Predictions of a model fitted to DFT for materials that may not exist (not first-principles results):

Task: estimate the ML-r²SCAN+rVV10 with HSE06 band edges result for a native Mg interstitial in Sr₂MgP₂ in Ibam, No. 72 (in the growth limit that most favours this defect) (remark: further charges may be stable).
Answer: formation energy with Fermi level in mid gap 1.25 eV

Q: What does ML-HSE06 with spin–orbit coupling give for an InₓGa₁₋ₓAs (x = 0.5)/AlₓGa₁₋ₓAs (x = 0.6875) heterostructure, pseudomorphic on In₀.₃₁₂₅Ga₀.₆₈₇₅As(001) (remark: this method failed a lab check)?
A: The hole barrier from the first layer into the second is 0.36 eV.

Q: What does ML-r²SCAN+rVV10 give for the (10-1) face of Cu₃AuAl₄Te₈ in P1, No. 1?
A: The ionization potential is 5.06 eV.

Task: estimate the ML-r²SCAN+rVV10 result for C13H15FO2 in P-1.
Answer: mean electron effective mass 7.2 electron masses